Output of a DFT surrogate for materials that may not exist.

the TiAlN2(001) (P4/mmm) [rock salt (100)]/GeS(100) (Pnma) interface was studied in ML-r2SCAN+rVV10 with HSE06 band edges (remark: this method failed a lab check), where its electron Schottky barrier equals 0.2 eV.